Machine-learning estimates, not calculations

| Formula | Symmetry | Case | Method | Remark | Transition level below conduction band (+1/0) [eV] |
|---|---|---|---|---|---|
| α-Al2O3 | R-3c | Fe on Al's site next to In on Al's site | estimated HSE06 | shallow levels aren't counted | 6.93 |